These calculated values have been blurred a little, so none is exact

{"compound": "o-HfO2", "space_group": "Pca21, #29", "system": "titanium dopant on a hafnium site", "method": "approximate hybrid DFT (HSE06)", "(−1/−2) defect level below the bottom of the conduction band [eV]": 0.74}